{"formula": "Mg7SbV4", "sg": "Immm", "case": "(101) surface", "xc": "ML-r²SCAN+rVV10", "WF [eV]": 3.71}
{"formula": "amorphous Al2O3/crystalline Hf3YC4 interface", "xc": "ML-DFT-r2SCAN", "remark": "a learned potential made the glass; this method failed a lab check", "EWF [eV]": 3.65}